W3Re deposited on amorphous HfO2 / ML-r²SCAN (remark: a learned potential made the glass; this method failed a lab check) / gate electrode EWF: 3.90 eV